Estimates for ideal, clean interfaces

| Formula | Functional | Remark | Work of separation [J/m²] |
|---|---|---|---|
| cubic V3Sb(111)/hexagonal Tb(0001) | ML-r2SCAN+rVV10 | - | 3.36 |
| tetragonal Zr2Si(001)/cubic GaN(100) | ML-r2SCAN+rVV10 | this method failed a lab check: work of separation | 5.65 |
| Pm-3m Ni3Ge(100) on I4/mcm Cr5B3(001) | ML-r2SCAN+rVV10 | - | 6.29 |
| monoclinic Nb2Se3(10-1)/fcc Pt(110) | ML-r2SCAN+rVV10 | - | 1.91 |
| rhombohedral Cs2O(0001)/rhombohedral KLaTe2(0001) | ML-r2SCAN+rVV10 | - | 0.2 |
| hexagonal PtSb(10-10)/hexagonal AuSn(10-10) | ML-r2SCAN+rVV10 | - | 1.73 |
| orthorhombic Sr2Ta2O7(010)/orthorhombic CaZrO3(010) | ML-r2SCAN+rVV10 | - | 1.29 |
| hexagonal Cr2AlC(0001)/B2 TiRe(100) | ML-r2SCAN+rVV10 | - | 5.72 |
| CsCl-type TmTl(100)/hexagonal Hf(10-11) | ML-r2SCAN+rVV10 | - | 2.9 |
| tetragonal Hf2Si(211)/cubic Yb(100) | ML-r2SCAN+rVV10 | - | 2.1 |
| β-W(110)/TaN(10-10) (P-6m2) | ML-r2SCAN+rVV10 | - | 3.95 |
| L21 Co2MnAl(111)/L21 Co2MnGe(111) | ML-r2SCAN+rVV10 | - | 6 |
| cubic ZrC(100)/tetragonal LaOBr(001) | ML-r2SCAN+rVV10 | this method failed a lab check: work of separation | 0.35 |
| cubic PbSe(100)/tetragonal K2PdCl4(001) | ML-r2SCAN+rVV10 | - | 0.21 |
| Pbcm TlF(001) on P42/mnm MgF2(100) | ML-r2SCAN+rVV10 | - | 0.24 |
| TaN(10-11) (P-62m)/TiO2(110) (P4_2/mnm) | ML-r2SCAN+rVV10 | this method failed a lab check: work of separation | 1.67 |
| cubic RuAl(110)/orthorhombic Mo2C(101) | ML-r2SCAN+rVV10 | - | 4.32 |
| tetragonal FePd(001)/trigonal SnSe2(0001) | ML-r2SCAN+rVV10 | this method failed a lab check: work of separation | 3.07 |
| Pmmn TaNi3(100) on R-3 CaPtF6(01-12) | ML-r2SCAN+rVV10 | this method failed a lab check: work of separation | 1.78 |
| L12 NbIr3(110)/tetragonal ZrSiS(001) | ML-r2SCAN+rVV10 | - | 2.3 |
| orthorhombic ThS2(001)/SnSe(100) (Pnma) | ML-r2SCAN+rVV10 | - | 0.54 |
| orthorhombic Y3Ge5(010)/B2 VTc(110) | ML-r2SCAN+rVV10 | - | 3.26 |
| cubic ScPt(110)/rhombohedral KTbS2(10-14) | ML-r2SCAN+rVV10 | this method failed a lab check: work of separation | 1.17 |
| cubic YN(100)/rhombohedral Cs2O(0001) | ML-r2SCAN+rVV10 | - | 0.26 |
| orthorhombic Pd3S(001)/rhombohedral KPrO2(0001) | ML-r2SCAN+rVV10 | this method failed a lab check: work of separation | 0.73 |
| rhombohedral PdCoO2(01-15)/cubic ZrIr3(111) | ML-r2SCAN+rVV10 | - | 3.04 |
| R-3m KPrO2(0001) on F-43m GaN(110) | ML-r2SCAN+rVV10 | - | 0.65 |
| hexagonal AuSn(0001)/rhombohedral AgScO2(01-12) | ML-r2SCAN+rVV10 | this method failed a lab check: work of separation | 0.67 |
| hexagonal WN(10-10)/trigonal HfTe2(0001) | ML-r2SCAN+rVV10 | - | 0.49 |
| cubic LaTe(100)/anti-Ruddlesden-Popper Ca4P2O(001) | ML-r2SCAN+rVV10 | this method failed a lab check: work of separation | 1.2 |
| Im-3m K(111) on Cmce Ga(100) | ML-r2SCAN+rVV10 | - | 1.21 |
| Cmcm Ta3N5(110) on P63/mmc WSe2(0001) | ML-r2SCAN+rVV10 | - | 0.49 |